ML estimates for possibly hypothetical materials (not simulated directly):

ZrO2 with a crystalline Ti3Ag metal gate, with 7 O/nm² at the interface by ML-r2SCAN meta-GGA (remark: a learned potential made the glass; this method failed a lab check) -> EWF 3.62 eV
amorphous SiO2/HfO2 with an oxide layer of 75% P and 25% Tb by ML-r2SCAN meta-GGA (remark: a learned potential made the glass; this method failed a lab check; the HfO2 is largely crystalline) -> threshold-voltage change (ΔVTH) -0.415 V
ScAu on 4H-SiC(000-1) by ML-r2SCAN with HSE06 band edges (remark: this method failed a lab check) -> Ec − EF at the interface 1.46 eV
Zr5Si3 in P63/mcm by ML-r2SCAN+rVV10, quasi-harmonic to first order -> r2SCAN-calculated average linear thermal expansivity at room temperature 7.0 ×10⁻⁶ K⁻¹
Zn0.5625Cd0.4375Se/MgSe0.75Te0.25 heterostructure (substrate: InP(001)) by ML-HSE06 + SOC (remark: this method failed a lab check) -> CBO (second layer − the first layer) 0.92 eV
tetragonal WSi2 (001)/enargite-type Cu3PSe4 (110) interface by ML-r2SCAN+rVV10 (remark: this method failed a lab check) -> work per unit area to separate the interface into two free surfaces 1.36 J/m²
TlFe2S2 in F222 by ML-r2SCAN meta-GGA -> ε(0) 28.9
C6H16Br4N2Mg in P21/c by ML-r2SCAN+rVV10 -> predicted band gap 4.92 eV
bcc copper, dilute Al solute by ML-r2SCAN meta-GGA -> enthalpy of solution from the pure element -0.73 eV
cubic SrS (100)/tetragonal CsAuCl3 (112) heterojunction by ML-r2SCAN+rVV10 with HSE06 band edges -> VBO (film − the substrate) 0.60 eV
amorphous La0.9Zr0.1O0.94N0.4 on 4H-SiC by ML-r2SCAN with hybrid band edges (remark: a learned potential made the glass; this method failed a lab check) -> CBO (insulator − the semiconductor) -0.33 eV
P4/nmm PrOCl(001) on P41212 MgAs4(101) by ML-r2SCAN+rVV10 (remark: this method failed a lab check) -> work per unit area to separate the interface into two free surfaces 0.34 J/m²